crystal & space group & theory & predicted band gap [eV] \\
\hline
HfMgTiZnO$_{6}$ & No. 146 & ML-HSE06 & 5.25 \\
Li$_{3}$Y$_{2}$BiSe$_{6}$ & No. 176 & ML-HSE06+D3 & 2.57 \\
Cs$_{2}$Re$_{3}$S$_{6}$ & No. 156 & ML-HSE06 & 2.10 \\
NaSrPSe$_{4}$ & No. 11 & ML-HSE06 & 2.29 \\